Within ML-r2SCAN+rVV10 with HSE06 band edges, Pm on K's site in K7TaAs4 (space group Pmn21) (in the growth that favours it most) (remark: further charges may be stable) is found to have a ΔHf (EF = E_VBM + Eg/2) of 1.41 eV.